Ge2NbRh9 (P4/mmm) was studied in ML-r2SCAN, where its hydrostatic bulk modulus equals 258 GPa.
MoSc2C3 (Pbam) was studied in ML-r2SCAN, where its hydrostatic bulk modulus equals 194 GPa.
Within ML-r2SCAN, Sr8Ta7O24 (P3m1) is found to have a hydrostatic bulk modulus of 144 GPa.
Lu2Pb2N7 (Fd-3m) was studied in ML-r2SCAN, where its hydrostatic bulk modulus equals 158 GPa.
NiSiF6 (P-31c) was studied in ML-r2SCAN+U, where its hydrostatic bulk modulus equals 62 GPa.
NiCaGeO4 (C2/c) was studied in ML-r2SCAN+U, where its hydrostatic bulk modulus equals 116 GPa.
HfMg2InCo2Cu2Ni3 (P-4m2) was studied in ML-r2SCAN, where its hydrostatic bulk modulus equals 132 GPa.
Within ML-r2SCAN, RhAsSe (P213) is found to have a hydrostatic bulk modulus of 142 GPa.